Estimated by a model fitted to DFT

CuAu(001) on a Lu(10-10) substrate was studied in ML-predicted r2SCAN+rVV10, where its interfacial work of separation equals 3.89 J/m^2.

Pt(100) on a Rh(110) substrate was studied in ML-predicted r2SCAN+rVV10, where its interfacial work of separation equals 4.34 J/m^2.

ThSe(100) on a ZnAl2O4(100) substrate was studied in ML-predicted r2SCAN+rVV10 (remark: this method failed a lab check: work of separation), where its interfacial work of separation equals 2.77 J/m^2.

Pm-3m TiTc(110) on Fm-3m Ca(110) was studied in ML-predicted r2SCAN+rVV10, where its interfacial work of separation equals 1.96 J/m^2.

Pnma Sr3SiO(010) on I-42d SiO2(110) was studied in ML-predicted r2SCAN+rVV10, where its interfacial work of separation equals 2.8 J/m^2.

Within ML-predicted r2SCAN+rVV10, ZrC(100) on a ZrPtGe(001) substrate is found to have an interfacial work of separation of 2.89 J/m^2.

Within ML-predicted r2SCAN+rVV10, Zr(10-11) on a Hf(10-11) substrate is found to have an interfacial work of separation of 4.08 J/m^2.

Within ML-predicted r2SCAN+rVV10, Al(001) on FeB-type TiSi(001) (remark: this method has passed no lab check, and failed one on pairs that react) is found to have an interfacial work of separation of 2.21 J/m^2.

Within ML-predicted r2SCAN+rVV10, Mo(110) on a V2C(110) substrate is found to have an interfacial work of separation of 5.06 J/m^2.

Within ML-predicted r2SCAN+rVV10, ThN(100) on a SrWO4(101) substrate (remark: this method failed a lab check: work of separation) is found to have an interfacial work of separation of 1.02 J/m^2.

Within ML-predicted r2SCAN+rVV10, Al3Sc(111) on wolframite-type ZnWO4(010) (remark: this method failed a lab check: a work of adhesion's change between two substrates) is found to have an interfacial work of separation of 1.28 J/m^2.

I4/mmm HfH2(112) on Pm-3m Na3OCl(100) was studied in ML-predicted r2SCAN+rVV10 (remark: this method failed a lab check: work of separation), where its interfacial work of separation equals 1.98 J/m^2.